Machine-learning estimates, not calculations

When Al(111) on NbRu(110) is calculated with ML-r2SCAN+rVV10, the separation work is 3.93 J/m2.
When Nb<sub>4</sub>N<sub>5</sub>(100) on TiB(210) is calculated with ML-r2SCAN+rVV10, the separation work is 2.94 J/m2.
When Pt(111) on TiO<sub>2</sub>(101) [I4<sub>1</sub>/amd] is calculated with ML-r2SCAN+rVV10 (remark: this method failed a lab check: work of separation), the separation work is 0.92 J/m2.
When Ta<sub>2</sub>C(10-10) on MgTa<sub>2</sub>O<sub>6</sub>(101) is calculated with ML-r2SCAN+rVV10 (remark: this method failed a lab check: work of separation), the separation work is 2.29 J/m2.
We ran ML-r2SCAN+rVV10 on I4/mmm WSi2(110) on R-3 ZnTiO3(0001) (remark: this method failed a lab check: work of separation) and found that its separation work is 1.17 J/m2.
When HfRu(110) on tetragonal HfO<sub>2</sub>(100) is calculated with ML-r2SCAN+rVV10 (remark: this method failed a lab check: work of separation), the separation work is 2.11 J/m2.
When Cd(0001)/Ti-terminated Ti<sub>2</sub>AlC(0001) (211 MAX type) is calculated with ML-r2SCAN+rVV10 (remark: this method has passed no lab check, and failed one on pairs that react), the ideal work of separation (W<sub>sep</sub>) is 3.11 J/m2.
We ran ML-r2SCAN+rVV10 on Pd<sub>3</sub>Te<sub>2</sub>(110) on ZnSe(111)B (remark: this method failed a lab check: work of separation) and found that its separation work is 1.13 J/m2.
We ran ML-r2SCAN+rVV10 on Mg<sub>2</sub>PN<sub>3</sub>(100) on PtF<sub>4</sub>(100) and found that its separation work is 1.88 J/m2.
When Pt(111) on V(110) is calculated with ML-r2SCAN+rVV10, the separation work is 6.66 J/m2.
We ran ML-r2SCAN+rVV10 on VB<sub>2</sub>(10-11) on K<sub>2</sub>O(111) (remark: this method failed a lab check: work of separation) and found that its separation work is 0.68 J/m2.
We ran ML-r2SCAN+rVV10 on Cr<sub>3</sub>C<sub>2</sub>(001) on Cu<sub>2</sub>ZnSiTe<sub>4</sub>(001) (remark: this method failed a lab check: work of separation) and found that its separation work is 1.94 J/m2.
We ran ML-r2SCAN+rVV10 on BaHCl(001) on KH(110) and found that its separation work is 0.24 J/m2.
We ran ML-r2SCAN+rVV10 on F-43m ZnS(110) on P4/nmm NdSF(001) and found that its separation work is 0.4 J/m2.
When HfB<sub>2</sub>(10-11) on Ru(10-11) is calculated with ML-r2SCAN+rVV10, the separation work is 4.89 J/m2.
We ran ML-r2SCAN+rVV10 on Au(110) on ZrGeO<sub>4</sub>(001) (remark: this method failed a lab check: work of separation) and found that its separation work is 0.76 J/m2.
When Ni(001)/Ti-terminated Ti<sub>3</sub>AlC<sub>2</sub>(0001) (312 MAX type) is calculated with ML-r2SCAN+rVV10 (remark: this method has passed no lab check, and failed one on pairs that react), the ideal work of separation (W<sub>sep</sub>) is 5.29 J/m2.
We ran ML-r2SCAN+rVV10 on YB<sub>6</sub>(110) on ZrGe<sub>2</sub>(021) and found that its separation work is 2.1 J/m2.
When CoB(001) on Cu<sub>3</sub>Ge(001) is calculated with ML-r2SCAN+rVV10, the separation work is 3.35 J/m2.
We ran ML-r2SCAN+rVV10 on TaON(100) on ScNbO<sub>4</sub>(010) and found that its separation work is 1.83 J/m2.
When BaB<sub>2</sub>Se<sub>6</sub>(001) on Rb<sub>3</sub>AuO(110) is calculated with ML-r2SCAN+rVV10, the separation work is 0.32 J/m2.
We ran ML-r2SCAN+rVV10 on Pnnm RuAs2(010) on R-3m B6As(01-12) and found that its separation work is 3.53 J/m2.
When ScPt<sub>3</sub>(100) on Pd(111) is calculated with ML-r2SCAN+rVV10, the separation work is 4.24 J/m2.
When RuO<sub>2</sub>(100) on FeSe<sub>2</sub>(001) is calculated with ML-r2SCAN+rVV10 (remark: this method failed a lab check: work of separation), the separation work is 1.21 J/m2.
When V<sub>3</sub>Ge(110) on NbIr<sub>3</sub>(111) is calculated with ML-r2SCAN+rVV10, the separation work is 5.2 J/m2.
We ran ML-r2SCAN+rVV10 on Nb<sub>2</sub>C(100) on TlAlF<sub>4</sub>(001) (remark: this method failed a lab check: work of separation) and found that its separation work is 1.01 J/m2.
We ran ML-r2SCAN+rVV10 on Tl(0001)/TiSi(110) (FeB type) (remark: this method has passed no lab check, and failed one on pairs that react) and found that its ideal work of separation (W<sub>sep</sub>) is 1.25 J/m2.
We ran ML-r2SCAN+rVV10 on Al<sub>4</sub>C<sub>3</sub>(0001) on Mg<sub>4</sub>Ta<sub>2</sub>O<sub>9</sub>(0001) and found that its separation work is 0.84 J/m2.
When TaNi<sub>2</sub>(110) on SbI<sub>3</sub>(0001) is calculated with ML-r2SCAN+rVV10 (remark: this method failed a lab check: work of separation), the separation work is 1.01 J/m2.
We ran ML-r2SCAN+rVV10 on NdB<sub>6</sub>(111) on ThRh<sub>3</sub>(111) and found that its separation work is 3.82 J/m2.
We ran ML-r2SCAN+rVV10 on Zr<sub>9</sub>S<sub>2</sub>(001) on RuGe(100) (remark: this method failed a lab check: work of separation) and found that its separation work is 4.27 J/m2.
When MoSi<sub>2</sub>(001) on K<sub>2</sub>PtS<sub>2</sub>(001) is calculated with ML-r2SCAN+rVV10 (remark: this method failed a lab check: work of separation), the separation work is 0.36 J/m2.